crystal & symmetry & method & result \\
\hline
Ag₄Pd₃Pt₃Au₆ & Amm2 & ML-r²SCAN & Drude plasma frequency 5.24 eV \\
TiNiPdCa & I4̄m2 & ML-r²SCAN & Drude plasma frequency 3.07 eV \\
VFe₄Ni₃ & Immm & ML-r²SCAN & Drude plasma frequency 4.17 eV \\
Ba₃AuZn & P2₁/m & ML-r²SCAN & Drude plasma frequency 1.97 eV \\
CaYCu4 & Pmc21 & ML-r²SCAN, from the Fermi surface & average plasma frequency 4.09 eV \\
Na₅Sr₁₅Ga₁₂Ag₄ & C2/c & ML-r²SCAN & Drude plasma frequency 1.57 eV \\
Sr3Mo5N8 & C2/m & ML-r²SCAN & Drude plasma frequency 1.64 eV \\
Ni₉RuGa₂ & P4/mmm & ML-r²SCAN & Drude plasma frequency 3.70 eV \\
Sc₂InSn₂ & P4/mbm & ML-r²SCAN & Drude plasma frequency 3.42 eV \\
Mn2Ga3Co4Sb2Au & C2 & ML-r²SCAN & Drude plasma frequency 3.39 eV \\
Sc₃BaAg₄ & I4̄m2 & ML-r²SCAN & Drude plasma frequency 3.19 eV \\
TmAgGa3 & Pm-3m & ML-r²SCAN & Drude plasma frequency 4.85 eV \\
Tb₂OsAl₄Si₂ & I4/mmm & ML-r²SCAN & Drude plasma frequency 3.36 eV \\
BaY₆Cr₂Mo₆C & C2 & ML-r²SCAN & Drude plasma frequency 1.75 eV \\
Mg₁₄SnMoIr₃ & P2₁ & ML-r²SCAN & Drude plasma frequency 2.56 eV \\
Zr₂Co₂Al & Immm & ML-r²SCAN & Drude plasma frequency 3.41 eV \\
Cu₇Zn & C2/m & ML-r²SCAN & Drude plasma frequency 8.54 eV \\
YSc₂Al₂ & Cmcm & ML-r²SCAN & Drude plasma frequency 2.64 eV \\
Sc₂GaGe & P2₁/m & ML-r²SCAN & Drude plasma frequency 3.54 eV \\
Mn₇SiSb₂Pt₃ & P4̄m2 & ML-r²SCAN, from the Fermi surface & average plasma frequency 2.49 eV \\
Ba₄MnPt₅ & P4/mmm & ML-r²SCAN & Drude plasma frequency 2.88 eV \\
Ca₅C₂Se & Cm & ML-r²SCAN & Drude plasma frequency 2.02 eV \\
Sc₂NiHf & Cmcm & ML-r²SCAN & Drude plasma frequency 2.54 eV \\
ErNbGe & P4/mmm & ML-r²SCAN & Drude plasma frequency 3.87 eV \\
Y₁₀Ti₄SiAsC₄ & Pmm2 & ML-r²SCAN & Drude plasma frequency 1.58 eV \\
Y₃RbTe₂ & Immm & ML-r²SCAN, from the Fermi surface & average plasma frequency 2.34 eV \\
Ca₅Ge₂Sb & I4/mcm & ML-r²SCAN & Drude plasma frequency 0.41 eV \\
Ba₃V₂In₃ & Cmcm & ML-r²SCAN & Drude plasma frequency 1.50 eV \\
SrHfIn₂GaPt & Pmc2₁ & ML-r²SCAN & Drude plasma frequency 3.11 eV \\
Lu3HfRe2Bi6 & P6/mmm & ML-r²SCAN & Drude plasma frequency 2.82 eV \\
Ba₆Rh₂S & R3̄ & ML-r²SCAN, from the Fermi surface & average plasma frequency 1.53 eV \\
Nb2TaAg6 & C222 & ML-r²SCAN & Drude plasma frequency 4.14 eV \\